Al$_3$Ni$_{13}$Sb$_3$Rh$_2$ (P$\bar{3}$m1) | ML-DFT (PBEsol) | electrical resistivity at 300 K: 26 μΩ·cm
Ca$_3$Mg$_{12}$Al$_8$In$_3$Ag (Imm2) | ML-r2SCAN+rVV10 | estimated bandgap: 0.0 eV
Ba2ZrSe4 (P21/m) | ML-G0W0 with spin-orbit coupling | estimated bandgap: 3.5 eV
non-crystalline 71MgO–29Al$_2$O$_3$ (mol%) | ML-r2SCAN+rVV10 (remark: a learned potential made the glass) | density: 3.0 g/cm³